Learned estimates of DFT results for materials that may not exist

ML-r2SCAN run on NbRuCuZn [I-4m2] finished: CIELAB lightness = 80.8
ML-r2SCAN run on Sc3ZrPt2 [Pmc21] finished: CIELAB lightness = 74.7
ML-r2SCAN run on CoPt3Ge2 [P-3m1] finished: CIELAB lightness = 78.4
ML-r2SCAN run on Pu6RuIr5 [P2/m] finished: CIELAB lightness = 79.1